Estimates, from a fitted model

Columns: ML-estimated electrical resistivity [μΩ cm]; ML-estimated volume modulus [GPa]; ML-estimated thermal conductivity κ [W/(m K)]; ML-estimated fusion temperature [kelvin]
Co2LiAlSi2 47, 130, 20, 1328
ErPdGe (space group Pnma) 65, 116, 13, 1816
LaCr4Al8 90, 102, 5.1, 1619
BaMg$_9$B$_2$ 40, 45.1, 20, 1053
La$_2$Fe$_3$P$_2$O$_3$ 390, 104, 3.2, 1762
Y$_4$AuCd 110, 60, 2.8, 1310
TbNiBi$_4$ (space group Cmcm) 66, 62, 12, 980
SiHf2Ge 61, 152, 17, 2245
GaLa$_2$P$_2$ (space group P4/mbm) 140, 75, 2.6, 1713
EuGe5 130, 61, 7.4, 898
GdAs$_2$Pb 120, 63, 7.4, 1390
TmOsSb 120, 137, 8, 2138
Nb$_5$Si$_{2.91}$Ge$_{0.09}$B (space group P6$_3$/mcm) 62, 208, 19, 2552
dysprosium palladium arsenide (DyPd2As2) 44, 108, 19, 1568
MgCo3N2 110, 171, 6.3, 1408
CeMg$_2$Rh$_5$B$_2$ 36, 171, 24, 1658
BaNbTe$_3$ 260, 37.9, 0.9, 1450
Hf$_3$GeC$_2$ 33, 201, 28, 2913
HoNbSb3 90, 88, 10, 1569
NaAl$_{0.99}$Ni$_{0.01}$Ge 800, 38.5, 3.2, 1025
Li$_{0.9}$Yb$_{0.1}$ 21, 13.4, 37, 476
Nd$_3$GaO 44, 78, 18, 1670
K$_5$Sr$_3$O 19, 8.5, 28, 690
YPd$_2$Si (space group Fm$\bar{3}$m) 90, 125, 10, 1639